Machine-learning estimates, not calculations

the hexagonal PtSn (10-10)/orthorhombic MoGe<sub>2</sub> (001) interface was studied in estimated r2SCAN+rVV10, where its work per unit area to separate the interface into two free surfaces equals 2 J/m^2.